Estimated by a model fitted to DFT

ScS(100) [Fm-3m]/KI(100) [Fm-3m]; ML-r2SCAN+rVV10 (remark: this method failed a lab check: work of separation); separation work 0.2 J/m²
NiAs(10-10) [P6_3/mmc]/ZrS3(001) [P2_1/m]; ML-r2SCAN+rVV10 (remark: this method failed a lab check: work of separation); separation work 0.3 J/m²
Ta2Ni(211) [I4/mcm]/Fe3Si(100) [Fm-3m]; ML-r2SCAN+rVV10; separation work 5.31 J/m²
NdCd(100) [Pm-3m]/Ge(100) [Fd-3m]; ML-r2SCAN+rVV10 (remark: this method failed a lab check: work of separation); separation work 3.24 J/m²
Ta(100) [Im-3m]/Nb3Al2C(100) [P4_132]; ML-r2SCAN+rVV10; separation work 4.6 J/m²
Ta(110) [Im-3m]/GaSe(0001) [P-6m2]; ML-r2SCAN+rVV10 (remark: this method failed a lab check: work of separation); separation work 1.76 J/m²
MgCu2(111) [Fd-3m]/CaCd2Sb2(10-11) [P-3m1]; ML-r2SCAN+rVV10 (remark: this method failed a lab check: work of separation); separation work 1.53 J/m²
Pm(0001) [P6_3/mmc]/HfTe3(001) [P2_1/m]; ML-r2SCAN+rVV10; separation work 2.16 J/m²
Fe3O4(100) [Fd-3m]/In4Se3(010) [Pnnm]; ML-r2SCAN+rVV10 (remark: this method failed a lab check: work of separation); separation work 0.55 J/m²
WP2(010) [Cmc2_1]/Pt(111) [Fm-3m]; ML-r2SCAN+rVV10; separation work 3.15 J/m²
LaSb(100) [Fm-3m]/Mo3B2(110) [P4/mbm]; ML-r2SCAN+rVV10; separation work 2.27 J/m²
Cu6Sn5(001) [C2/c]/Pt3Ge(211) [I4/mcm]; ML-r2SCAN+rVV10; separation work 2.71 J/m²
W(110) [Im-3m]/Al(111) [Fm-3m]; ML-r2SCAN+rVV10; separation work 4.34 J/m²
Fm-3m Au(111) on P63/mmc Pt2Si3(0001); ML-r2SCAN+rVV10; separation work 2.24 J/m²
Mg(0001) on Na2O(111) (antifluorite structure); ML-r2SCAN+rVV10 (remark: this method failed a lab check: a work of adhesion's change between two substrates); ideal work of separation (W_sep) 0.28 J/m²
P63/mmc Nb2AlC(0001) on R-3m KLaO2(10-14); ML-r2SCAN+rVV10 (remark: this method failed a lab check: work of separation); separation work 1.02 J/m²
Tl(0001) coating on WO2(100); ML-r2SCAN+rVV10 (remark: this method has passed no lab check, and failed one on pairs that react); ideal work of separation (W_sep) 0.8 J/m²
Co2B(101) [I4/mcm]/SrMg2Sb2(0001) [P-3m1]; ML-r2SCAN+rVV10 (remark: this method failed a lab check: work of separation); separation work 1.64 J/m²
Ti5Si3(10-10) [P6_3/mcm]/ThN(100) [Fm-3m]; ML-r2SCAN+rVV10; separation work 2.85 J/m²
Pt(111) [Fm-3m]/TbHg(110) [Pm-3m]; ML-r2SCAN+rVV10; separation work 4.12 J/m²
SrNiF6(11-20) [R-3m]/Bi2MgO6(110) [P4_2/mnm]; ML-r2SCAN+rVV10; separation work 0.44 J/m²
Rb2S3(110) [Cmc2_1]/Cu2ZnSiS4(010) [Pmn2_1]; ML-r2SCAN+rVV10; separation work 0.47 J/m²
CuAu(101) [P4/mmm]/Ca2Si(100) [Pnma]; ML-r2SCAN+rVV10 (remark: this method failed a lab check: work of separation); separation work 1.7 J/m²
R-3m Ti5Al2C3(0001) on Pn-3m Cu2O(111); ML-r2SCAN+rVV10 (remark: this method failed a lab check: work of separation); separation work 5.3 J/m²
P63/mmc TaS2(0001) on P63/mmc Zr(0001); ML-r2SCAN+rVV10; separation work 4.31 J/m²
Fm-3m YB12(110) on P-3m1 CaMg2Sb2(10-11); ML-r2SCAN+rVV10 (remark: this method failed a lab check: work of separation); separation work 1.61 J/m²
TeO3(0001) [R-3c]/FeP2(010) [Pnnm]; ML-r2SCAN+rVV10; separation work 3.96 J/m²
P21/c MoO2(100) on P63/mmc La(0001); ML-r2SCAN+rVV10; separation work 2.63 J/m²
P63/mmc Ti(10-11) on Pm-3m Cu3Au(111); ML-r2SCAN+rVV10; separation work 3.72 J/m²
Hf3AlN(001) [Cmcm]/NiSb(10-11) [P6_3/mmc]; ML-r2SCAN+rVV10; separation work 3.18 J/m²
LaNi2(100) [Fd-3m]/AlInN2(010) [Pmc2_1] [wurtzite (10-10)]; ML-r2SCAN+rVV10 (remark: this method failed a lab check: work of separation); separation work 3.06 J/m²
CuPd(110) on CaO(001) (rock salt structure); ML-r2SCAN+rVV10 (remark: this method failed a lab check: a work of adhesion's change between two substrates); ideal work of separation (W_sep) 1.11 J/m²